Machine-learning estimates, not calculations

Compound; Functional; Remark; Result
MgAu(100)/Au(111) stack; ML-estimated r²SCAN+rVV10; -; ideal work of separation (W_sep) 2.61 J/m2
P63/mmc WS2(0001) on P21 HfZrO4(001) [ferroelectric hafnia (100)]; ML-estimated r²SCAN+rVV10; -; ideal work of separation (W_sep) 0.35 J/m2
Pt(100)/Ni3Si(100) stack; ML-estimated r²SCAN+rVV10; -; ideal work of separation (W_sep) 5.03 J/m2
Y2BiO2(001)/TbAs(100) stack; ML-estimated r²SCAN+rVV10; -; ideal work of separation (W_sep) 1.54 J/m2
LiRhO2(0001)/Zr2N2S(0001) stack; ML-estimated r²SCAN+rVV10; -; ideal work of separation (W_sep) 0.8 J/m2
ZrGe2(001)/TaB(111) stack; ML-estimated r²SCAN+rVV10; -; ideal work of separation (W_sep) 3.32 J/m2
Ir(001) on a MgTiO3(10−14) substrate; ML-estimated r²SCAN+rVV10; this method failed a lab check: a work of adhesion's change between two substrates; separation work 1.3 J/m2
YF3(101)/TlInS2(0001) stack; ML-estimated r²SCAN+rVV10; -; ideal work of separation (W_sep) 0.28 J/m2